Task: estimate the ML-r²SCANh result for ordered Ba0.5Sr0.5ZrN2 [P3m1].
Answer: static dielectric constant 85

Q: What does ML-r²SCAN+rVV10 with HSE06 band edges give for Al(111) on top of SrSnO3(001) (remark: this method failed a lab check)?
A: The electron barrier is -0.1 eV.